Surrogate-model predictions

| Formula | Method | Remark | Work of separation [J m-2] |
|---|---|---|---|
| F-43m NiMnSb(110) on 4H SiC(0001)A | ML-estimated r2SCAN+rVV10 | this method failed a lab check: work of separation | 3.11 |
| Im-3m Ir3Ge7(110) on Fm-3m GeTe(110) | ML-estimated r2SCAN+rVV10 | this method failed a lab check: work of separation | 1.42 |
| I4/mmm Ba2SnO4(001) covered by Fm-3m PbTe(100) | ML-estimated r2SCAN+rVV10 | - | 0.49 |
| Im-3m Nb(110) covered by Cmcm YGe3(010) | ML-estimated r2SCAN+rVV10 | - | 4.18 |
| Pt(111)/cuprite-type Cu2O(111) stack | ML-estimated r2SCAN+rVV10 | this method failed a lab check: a work of adhesion's change between two substrates | 2.32 |
| Pm-3m HoTl(110) on I4/mmm Sr2ZnN2(001) | ML-estimated r2SCAN+rVV10 | this method failed a lab check: work of separation | 1.24 |
| I4/mcm TlInTe2(211) covered by Fm-3m SrS(100) | ML-estimated r2SCAN+rVV10 | - | 0.46 |
| Pm-3m Ti3AlC(100) covered by P6222 NbGe2(10-10) | ML-estimated r2SCAN+rVV10 | - | 3.37 |
| P6222 NbSi2(10-10) on P4/nmm LaOF(100) | ML-estimated r2SCAN+rVV10 | this method failed a lab check: work of separation | 1.37 |
| Cmmm Nb5B6(010) covered by Fm-3m NdSb(100) | ML-estimated r2SCAN+rVV10 | - | 2.67 |
| Pd(111)/SiO2(001) (α-cristobalite type) stack | ML-estimated r2SCAN+rVV10 | this method failed a lab check: a work of adhesion's change between two substrates | 1.7 |
| Cr(110)/α-MoB-type MoB(112) stack | ML-estimated r2SCAN+rVV10 | this method has passed no lab check, and failed one on pairs that react | 4.36 |
| P4/nmm ZrSiSe(001) covered by P63/mcm Hf5Si3(10-10) | ML-estimated r2SCAN+rVV10 | - | 2.13 |
| P4/mbm Mo3B2(110) covered by Pa-3 PdAs2(110) | ML-estimated r2SCAN+rVV10 | - | 3.52 |
| Rh(001)/orthorhombic perovskite-type NaTaO3(010) stack | ML-estimated r2SCAN+rVV10 | this method failed a lab check: a work of adhesion's change between two substrates | 0.89 |
| Pm-3n Mo3Si(100) covered by Pm-3m SrMg(111) | ML-estimated r2SCAN+rVV10 | - | 2.41 |